| crystal | space group | functional | result |
|---|---|---|---|
| Ti<sub>4</sub>NbC<sub>3</sub>N<sub>2</sub> | #71 | ML-r²SCAN | mean linear thermal expansion at 300 K 6.6 ppm/K |
| YV<sub>2</sub>N<sub>4</sub> | #191 | ML-r2SCAN, quasi-harmonic to first order | mean linear thermal expansion at 300 K by r2SCAN 7.1 10⁻⁶/K |